Machine-learning estimates, not calculations

[surrogate HSE06 hybrid DFT] alpha-quartz SiO2, Si-site C complexed with Si-site Lu: binding energy (positive if they attract) (Fermi level at the conduction band's bottom) = 0.69 eV
[ML-estimated HSE06 hybrid DFT] sphalerite (ZnS), Zn-site Ge complexed with Cl at an interstitial site: binding energy (positive if they attract) (Ge_Zn(+2) + Cl_i(+1) → Ge_Zn–Cl_i(+3)) = -0.74 eV
[surrogate HSE06 hybrid DFT] C (space group Fd-3m), Au on C's site next to Be on C's site: binding energy (positive if they attract) (Fermi level at the conduction band's bottom) = -1.71 eV
[ML-estimated HSE06 hybrid DFT] diamond cubic Si (space group Fd-3m, #227), Co at an interstitial site complexed with Cr at an interstitial site: binding energy (positive if they attract) (Fermi level at the conduction band's bottom) = 0.58 eV
[ML-predicted HSE06 hybrid DFT] cubic GaAs, As-site Se complexed with Co at an interstitial site: binding energy (positive if they attract) (between neutral defects) = -0.11 eV
[estimated HSE06 hybrid DFT] wurtzite GaN, Ga-site Hf complexed with Ga-site Sn: binding energy (positive if they attract) (between neutral defects) = -0.31 eV
[surrogate HSE06 hybrid DFT] rutile GeO2 (space group P42/mnm), interstitial Cl next to interstitial F: binding energy (positive if they attract) (between neutral defects) = 3.77 eV
[ML-HSE06 hybrid DFT] ZnGaInO4 (space group P2/m, #10), Zn-site Lu complexed with a vacant Ga site, ordered alloy: binding energy (positive if they attract) (Lu_Zn(+1) + v_Ga(-3) → Lu_Zn–v_Ga(-2)) = 1.4 eV
[ML-predicted HSE06 hybrid DFT] monoclinic HfO2 (space group P21/c), Lu on Hf's site next to interstitial Na: binding energy (positive if they attract) (Fermi level at mid-gap) = 0.33 eV
[ML-predicted HSE06 hybrid DFT] monoclinic Ga2O3, O-site Te complexed with Li at an interstitial site: binding energy (positive if they attract) (Te_O(+2) + Li_i(+1) → Te_O–Li_i(+3)) = -0.32 eV
[ML-predicted HSE06 hybrid DFT] 2H-WSe2 (space group P63/mmc), Mg on W's site next to a vacancy of Se: binding energy (positive if they attract) (Mg_W(-2) + v_Se(0) → Mg_W–v_Se(-2)) = 0.63 eV
[estimated HSE06 hybrid DFT] alpha-SnO, Sn-site K complexed with Sn-site Ti: binding energy (positive if they attract) (between neutral defects) = 0.17 eV
[ML-predicted HSE06 hybrid DFT] cuprite Cu2O, O-site N complexed with a vacant Cu site: binding energy (positive if they attract) (N_O(0) + v_Cu(-1) → N_O–v_Cu(-1)) = 0.35 eV
[surrogate HSE06 hybrid DFT] zinc-blende InP (space group F-43m), Cl on P's site next to Mg on In's site: binding energy (positive if they attract) (Fermi level at mid-gap) = 1.02 eV
[estimated HSE06 hybrid DFT] θ-Al2O3, O-site S complexed with H at an interstitial site: binding energy (positive if they attract) (between neutral defects) = 0.13 eV
[ML-predicted HSE06 hybrid DFT] monoclinic ZrO2 (space group P2_1/c, #14), Zr-site Sc complexed with Zr-site W: binding energy (positive if they attract) (between neutral defects) = 3.23 eV
[ML-HSE06 hybrid DFT] rutile SnO2, O-site Cl complexed with Ni at an interstitial site: binding energy (positive if they attract) (Cl_O(+1) + Ni_i(+1) → Cl_O–Ni_i(+2)) = -0.32 eV
[surrogate HSE06 hybrid DFT] h-BN (space group P63/mmc), As on N's site next to Li on B's site: binding energy (positive if they attract) (As_N(0) + Li_B(-1) → As_N–Li_B(-1)) = 2.63 eV
[surrogate HSE06 hybrid DFT] zinc-blende Si0.5Ge0.5, Si-site Hf complexed with Co at an interstitial site, ordered alloy: binding energy (positive if they attract) (Fermi level at mid-gap) = 0.24 eV
[surrogate HSE06 hybrid DFT] wurtzite ZnO (space group P63mc), Ag on Zn's site next to Hf on Zn's site: binding energy (positive if they attract) (Fermi level at the conduction band's bottom) = 1.06 eV
[estimated HSE06 hybrid DFT] c-In2O3, In-site Zr complexed with Fe at an interstitial site: binding energy (positive if they attract) (Zr_In(+1) + Fe_i(+2) → Zr_In–Fe_i(+3)) = -0.67 eV
[surrogate HSE06 hybrid DFT] hexagonal La2O3, La-site Al complexed with La-site Ga: binding energy (positive if they attract) (Al_La(0) + Ga_La(-2) → Al_La–Ga_La(-2)) = 0.27 eV
[ML-HSE06 hybrid DFT] wurtzite AlN (space group P63mc), Ca on Al's site next to Sn on Al's site: binding energy (positive if they attract) (Fermi level at mid-gap) = 0.53 eV
[ML-predicted HSE06 hybrid DFT] 4H-SiC, Si-site As complexed with C-site S: binding energy (positive if they attract) (between neutral defects) = 1.05 eV